Properties predicted by machine learning for real and hypothetical materials (not first-principles results).

Compound & Space group & Functional & Result \\
\hline
PtBaSr & #59 & ML-r²SCAN+rVV10 & volume-specific absorption cross-section σ$_{abs}$/V of a small sphere in H₂O (700–1350 nm) 8.59 μm²/μm³ \\
Tm(OH)2Br & Pnma & ML-r²SCAN+rVV10 shifted to the HSE06 gap & photon energy at which the direct absorption coefficient reaches 10 μm⁻¹ 6.39 eV \\